# Machine-learning estimates for possibly hypothetical materials (not first-principles results)

CuTh3(PO4)6 (space group R3) / ML-r2SCAN / F_vib(100 K): 85 meV atom⁻¹